Estimated by a model fitted to DFT

We ran ML-predicted r2SCAN+rVV10 on tetragonal CuAu (110) with a tetragonal FePd (101) overlayer and found that its ideal work of separation is 3.03 J/m2. When orthorhombic BiTi8O7 (010) with a hexagonal Sc5Ge3 (10-10) overlayer is calculated with ML-predicted r2SCAN+rVV10, the ideal work of separation is 2.37 J/m2. When hexagonal MoSe2 (0001) with a cubic Ge (111) overlayer is calculated with ML-predicted r2SCAN+rVV10, the ideal work of separation is 0.45 J/m2. We ran ML-predicted r2SCAN+rVV10 on kagome CoSn (20-21) with a tetragonal TaO2 (100) overlayer and found that its ideal work of separation is 1.37 J/m2. We ran ML-predicted r2SCAN+rVV10 on P6222 NbGe2(10-11) on P6/mmm ThNi2(10-11) and found that its ideal work of separation is 2.96 J/m2. When orthorhombic ZrGe2 (001) with a cubic ScAs (100) overlayer is calculated with ML-predicted r2SCAN+rVV10, the ideal work of separation is 1.44 J/m2. When monoclinic Y2GeO5 (20-1) with a trigonal Li2ZrF6 (10-11) overlayer is calculated with ML-predicted r2SCAN+rVV10, the ideal work of separation is 1.31 J/m2. When rhombohedral CaPdF6 (11-20) with a rhombohedral Bi (01-12) overlayer is calculated with ML-predicted r2SCAN+rVV10 (remark: this method failed a lab check: work of separation), the ideal work of separation is 1.39 J/m2.